1. ordered Mg0.2Zn0.8Te (I-4m2), point defect Mg_Zn, under the most favorable growth conditions for the defect: ML-r2SCAN+rVV10 with HSE06 band edges (remark: further charges may be stable) E_form (E_F at midgap) 0.03 eV
2. ScInF4 (C2/c), point defect O_F, under the most favorable growth conditions for the defect: ML-r2SCAN with HSE06 band edges (remark: further charges may be stable) E_form (E_F at midgap) 0.14 eV
3. MgSe (Fm-3m), point defect Zn_i: an ML model of the study of a defect (r2SCAN+rVV10, against HSE06's band edges, with one trapped carrier's self-interaction removed) (remark: further charges may be stable) formation energy of the defect with the Fermi level at mid-gap, under growth conditions that favour it 1.88 eV
4. ordered Cd0.75Zn0.25S (I-42m), point defect Cl_S, under the most favorable growth conditions for the defect: ML-r2SCAN+rVV10 with HSE06 band edges (remark: further charges may be stable) E_form (E_F at midgap) -0.13 eV
5. Li3ReN3 (P21/c), interstitial H: an ML model of the study of a defect (r2SCAN, against HSE06's band edges) (remark: further charges may be stable) formation energy of the defect with the Fermi level at mid-gap, under growth conditions that favour it 1.23 eV
6. Ba2CaWO6 (I4/m), point defect Re_W, under the most favorable growth conditions for the defect: ML-r2SCAN with HSE06 band edges (remark: further charges may be stable) E_form (E_F at midgap) -0.78 eV
7. RbScMo2O8 (P-3m1), point defect O_i, under the most favorable growth conditions for the defect: ML-r2SCAN with HSE06 band edges (remark: further charges may be stable) E_form (E_F at midgap) 2.35 eV
8. Zn2SnS4 (I-4), point defect Na_Zn: an ML model of the study of a defect (r2SCAN, against HSE06's band edges, with one trapped carrier's self-interaction removed) (remark: further charges may be stable) formation energy of the defect with the Fermi level at mid-gap, under growth conditions that favour it 1.03 eV
9. ZnGeO3 (Pnma), N on Ge's site: an ML model of the study of a defect (r2SCAN, against HSE06's band edges) (remark: further charges may be stable) formation energy of the defect with the Fermi level at mid-gap, under growth conditions that favour it 6.24 eV
10. MgW2O7 (P2_1/c), point defect H_i: an ML model of the study of a defect (r2SCAN, against HSE06's band edges) (remark: further charges may be stable) formation energy of the defect with the Fermi level at mid-gap, under growth conditions that favour it -0.05 eV
11. chalcopyrite CuAlTe2, point defect Al_Te, under the most favorable growth conditions for the defect: ML-r2SCAN with HSE06 band edges (remark: further charges may be stable) E_form (E_F at midgap) 3.43 eV
12. SrCaMgP2 (Cmc2_1), point defect H_i: an ML model of the study of a defect (r2SCAN+rVV10, against HSE06's band edges) (remark: further charges may be stable) formation energy of the defect with the Fermi level at mid-gap, under growth conditions that favour it 1.12 eV
13. ordered W0.5Mo0.5S2 (Amm2), point defect Nb_W, under the most favorable growth conditions for the defect: ML-r2SCAN+rVV10 with HSE06 band edges (remark: further charges may be stable) E_form (E_F at midgap) -0.50 eV
14. Ca2BiVO6 (Cmc21), S on O's site, in the growth that favours it most: ML-r2SCAN with HSE06 band edges (remark: further charges may be stable) E_form (E_F at midgap) 1.93 eV
15. Ba7Sc3B15Se6O28 (P-1), point defect O_i, under the most favorable growth conditions for the defect: ML-r2SCAN+rVV10 with HSE06 band edges (remark: further charges may be stable) E_form (E_F at midgap) 1.43 eV
16. BaCu2Se2 (Pnma), S on Se's site, in the growth that favours it most: ML-r2SCAN with HSE06 band edges (remark: further charges may be stable) E_form (E_F at midgap) 0.40 eV
17. BaZr4(PO4)6 (R-3), Al on Zr's site, in the growth that favours it most: ML-r2SCAN with HSE06 band edges (remark: further charges may be stable) E_form (E_F at midgap) 0.16 eV
18. AgIn2AsS2 (I-4m2), Ge on As's site, in the growth that favours it most: ML-r2SCAN+rVV10 with HSE06 band edges (remark: further charges may be stable) E_form (E_F at midgap) 1.08 eV
19. PbS (Fm-3m), interstitial H: an ML model of the study of a defect (r2SCAN+rVV10, against HSE06's band edges) (remark: further charges may be stable) formation energy of the defect with the Fermi level at mid-gap, under growth conditions that favour it 1.58 eV
20. DySF (P4/nmm), point defect S_F, under the most favorable growth conditions for the defect: ML-r2SCAN with HSE06 band edges (remark: further charges may be stable) E_form (E_F at midgap) 1.89 eV
21. ZnS (P3m1), point defect As_S, under the most favorable growth conditions for the defect: ML-r2SCAN with HSE06 band edges (remark: further charges may be stable) E_form (E_F at midgap) 0.67 eV
22. Sc4C3 (I-43d), point defect H_i, under the most favorable growth conditions for the defect: ML-r2SCAN with HSE06 band edges (remark: further charges may be stable) E_form (E_F at midgap) 1.27 eV
23. SrCu2GeS4 (Pmn21), Na on Sr's site: an ML model of the study of a defect (r2SCAN+rVV10, against HSE06's band edges) (remark: further charges may be stable) formation energy of the defect with the Fermi level at mid-gap, under growth conditions that favour it -0.09 eV
24. KAl3As2Te2 (P-4m2), Si on Al's site, in the growth that favours it most: ML-r2SCAN with HSE06 band edges (remark: further charges may be stable) E_form (E_F at midgap) 0.83 eV
25. Fe2TiSi (Fm-3m), As on Si's site, in the growth that favours it most: ML-r2SCAN with HSE06 band edges (remark: further charges may be stable) E_form (E_F at midgap) 1.44 eV
26. Pt3SiO8 (I-42m), point defect Ti_Si, under the most favorable growth conditions for the defect: ML-r2SCAN with HSE06 band edges (remark: further charges may be stable) E_form (E_F at midgap) 0.13 eV
27. K3Bi2InS6 (Cm), point defect N_S, under the most favorable growth conditions for the defect: ML-r2SCAN with HSE06 band edges (remark: further charges may be stable) E_form (E_F at midgap) 3.07 eV
28. ordered Cd0.5Zn0.5Se (Pna2_1), point defect V_Se, under the most favorable growth conditions for the defect: ML-r2SCAN+rVV10 with HSE06 band edges (remark: further charges may be stable) E_form (E_F at midgap) 1.57 eV
29. NaLiMgAlBTe5 (C222_1), point defect Te_B, under the most favorable growth conditions for the defect: ML-r2SCAN with HSE06 band edges (remark: further charges may be stable) E_form (E_F at midgap) 1.57 eV
30. CuCdAlTe3 (Cm), point defect V_Al, under the most favorable growth conditions for the defect: ML-r2SCAN+rVV10 with HSE06 band edges (remark: further charges may be stable) E_form (E_F at midgap) 0.61 eV
31. C13H16N2O5 (P-1), Nb on H's site, in the growth that favours it most: ML-r2SCAN with HSE06 band edges (remark: further charges may be stable) E_form (E_F at midgap) 4.99 eV
32. Zn2GaSbN4 (Pmn2_1), point defect C_N: an ML model of the study of a defect (r2SCAN+rVV10, against HSE06's band edges) (remark: further charges may be stable) formation energy of the defect with the Fermi level at mid-gap, under growth conditions that favour it 3.50 eV